crystal, symmetry, case, functional, remark, result
Sb2O3, Pccn, "N on O's site, in the growth that favours it most", ML-r2SCAN with HSE06 band edges, further charges may be stable, defect formation energy E^f for a mid-gap Fermi level 1.84 eV
MgB2O4, P-42m, "Mg vacancy, in the growth that favours it most", ML-r2SCAN with HSE06 band edges, further charges may be stable, defect formation energy E^f for a mid-gap Fermi level -0.48 eV
BeGeSbP, "Cc, #9", "interstitial hydrogen, under the most favorable growth conditions for the defect", ML-r2SCAN+rVV10 with HSE06 band edges, further charges may be stable, defect formation energy E^f for a mid-gap Fermi level 1.92 eV
chalcopyrite MgGeAs2, -, antimony substitutional on germanium, "an ML model of the study of a defect (r2SCAN, against HSE06's band edges)", further charges may be stable, ΔHf of the defect at EF = E_VBM + Eg/2 in its most favorable growth limit 0.82 eV
InAlSb2, P-4m2, "Sb on Al's site, in the growth that favours it most", ML-r2SCAN+rVV10 with HSE06 band edges, further charges may be stable, defect formation energy E^f for a mid-gap Fermi level 1.38 eV
Ag3SbSe4, "Pmn21, #31", "silver self-interstitial, under the most favorable growth conditions for the defect", ML-r2SCAN with HSE06 band edges, further charges may be stable, defect formation energy E^f for a mid-gap Fermi level 0.31 eV
CdZnSi2As4, "I-4, #82", interstitial hydrogen, "an ML model of the study of a defect (r2SCAN, against HSE06's band edges)", further charges may be stable, ΔHf of the defect at EF = E_VBM + Eg/2 in its most favorable growth limit 1.78 eV
Zn32S31, "P-43m, #215", "lithium substitutional on zinc, under the most favorable growth conditions for the defect", ML-r2SCAN with HSE06 band edges, further charges may be stable, defect formation energy E^f for a mid-gap Fermi level -0.18 eV
Sr2Hf3O8, "C2/m, #12", "antisite hafnium on the oxygen sublattice, under the most favorable growth conditions for the defect", ML-r2SCAN with HSE06 band edges, further charges may be stable, defect formation energy E^f for a mid-gap Fermi level 0.76 eV
SrCu2GeS4, "P3221, #154", "yttrium substitutional on strontium, under the most favorable growth conditions for the defect", ML-r2SCAN with HSE06 band edges, further charges may be stable, defect formation energy E^f for a mid-gap Fermi level 1.21 eV
ScTaCo2Sb2, "Pmn21, #31", niobium substitutional on tantalum, "an ML model of the study of a defect (r2SCAN, against HSE06's band edges)", further charges may be stable, ΔHf of the defect at EF = E_VBM + Eg/2 in its most favorable growth limit 0.11 eV
MgZn2S3, "Cc, #9", "antisite magnesium on the zinc sublattice, under the most favorable growth conditions for the defect", ML-r2SCAN with HSE06 band edges, further charges may be stable, defect formation energy E^f for a mid-gap Fermi level 0.04 eV
Ag6GeO4(SO4), "I41/amd, #141", aluminum substitutional on germanium, "an ML model of the study of a defect (r2SCAN, against HSE06's band edges)", further charges may be stable, ΔHf of the defect at EF = E_VBM + Eg/2 in its most favorable growth limit 1.03 eV
Hf2ZrN4, "Pnma, #62", "interstitial carbon, under the most favorable growth conditions for the defect", ML-r2SCAN with HSE06 band edges, further charges may be stable, defect formation energy E^f for a mid-gap Fermi level 3.16 eV
BaBiO3, "P21/c, #14", "carbon substitutional on oxygen, under the most favorable growth conditions for the defect", ML-r2SCAN with HSE06 band edges, further charges may be stable, defect formation energy E^f for a mid-gap Fermi level 7.13 eV
LiPF6, "R-3, #148", "fluorine self-interstitial, under the most favorable growth conditions for the defect", ML-r2SCAN with HSE06 band edges, further charges may be stable, defect formation energy E^f for a mid-gap Fermi level 1.69 eV
Lu3Ga5O12 garnet, -, "nitrogen substitutional on oxygen, under the most favorable growth conditions for the defect", ML-r2SCAN with HSE06 band edges, further charges may be stable, defect formation energy E^f for a mid-gap Fermi level 2.55 eV
KTaSe2, "P63/mmc, #194", "potassium self-interstitial, under the most favorable growth conditions for the defect", ML-r2SCAN+rVV10 with HSE06 band edges, further charges may be stable, defect formation energy E^f for a mid-gap Fermi level 4.24 eV
NbFeSb, F-43m, "Se on Sb's site, in the growth that favours it most", ML-r2SCAN with HSE06 band edges, further charges may be stable, defect formation energy E^f for a mid-gap Fermi level 1.23 eV
Cs4SnO4, "P-1, #2", "antisite tin on the cesium sublattice, under the most favorable growth conditions for the defect", ML-r2SCAN with HSE06 band edges, further charges may be stable, defect formation energy E^f for a mid-gap Fermi level 0.93 eV
GeSe2, "P21/c, #14", "arsenic substitutional on selenium, under the most favorable growth conditions for the defect", ML-r2SCAN+rVV10 with HSE06 band edges, further charges may be stable, defect formation energy E^f for a mid-gap Fermi level 0.99 eV
Si3N4, "P31c, #159", scandium substitutional on silicon, "an ML model of the study of a defect (r2SCAN, against HSE06's band edges, with one trapped carrier's self-interaction removed)", further charges may be stable, ΔHf of the defect at EF = E_VBM + Eg/2 in its most favorable growth limit 1.64 eV
Ba4LiGa9Sb5As7, "C2/m, #12", praseodymium substitutional on gallium, "an ML model of the study of a defect (r2SCAN, against HSE06's band edges)", further charges may be stable, ΔHf of the defect at EF = E_VBM + Eg/2 in its most favorable growth limit 1.92 eV
BaSm2PtO5, P4/mbm, "Sm on Pt's site, in the growth that favours it most", ML-r2SCAN with HSE06 band edges, further charges may be stable, defect formation energy E^f for a mid-gap Fermi level 3.10 eV
ScGe3As3, Pnma, "As vacancy, in the growth that favours it most", ML-r2SCAN+rVV10 with HSE06 band edges, further charges may be stable, defect formation energy E^f for a mid-gap Fermi level 1.74 eV
La2CuGaSe5, "Cmc21, #36", "magnesium substitutional on lanthanum, under the most favorable growth conditions for the defect", ML-r2SCAN+rVV10 with HSE06 band edges, further charges may be stable, defect formation energy E^f for a mid-gap Fermi level 1.18 eV
LiSiC2, "I-4m2, #119", interstitial hydrogen, "an ML model of the study of a defect (r2SCAN, against HSE06's band edges)", further charges may be stable, ΔHf of the defect at EF = E_VBM + Eg/2 in its most favorable growth limit 1.51 eV
Mg2Hg2TeS3, C2, "In on Hg's site, in the growth that favours it most", ML-r2SCAN+rVV10 with HSE06 band edges, further charges may be stable, defect formation energy E^f for a mid-gap Fermi level -0.25 eV
SrCa2SnTe4, "I4/mmm, #139", interstitial hydrogen, "an ML model of the study of a defect (r2SCAN, against HSE06's band edges)", further charges may be stable, ΔHf of the defect at EF = E_VBM + Eg/2 in its most favorable growth limit 1.82 eV
Hf3ZrO8, "I-42m, #121", "niobium substitutional on zirconium, under the most favorable growth conditions for the defect", ML-r2SCAN with HSE06 band edges, further charges may be stable, defect formation energy E^f for a mid-gap Fermi level -0.05 eV
Ge3N4, "P31c, #159", aluminum substitutional on germanium, "an ML model of the study of a defect (r2SCAN, against HSE06's band edges)", further charges may be stable, ΔHf of the defect at EF = E_VBM + Eg/2 in its most favorable growth limit 0.63 eV
Sr2Sn2Se5, "P21/c, #14", "selenium vacancy, under the most favorable growth conditions for the defect", ML-r2SCAN+rVV10 with HSE06 band edges, further charges may be stable, defect formation energy E^f for a mid-gap Fermi level 0.71 eV